Surrogate-model predictions

Q: What does ML-predicted r²SCAN+rVV10 give for a R-3m B13C2(0001)/R-3m PdCoO2(0001) stack?
A: The work of separation is 6.1 J/m².

Task: estimate the ML-predicted r²SCAN+rVV10 result for P213 CoSi(111) on Fd-3m LuRh2(111).
Answer: work of separation 3.9 J/m²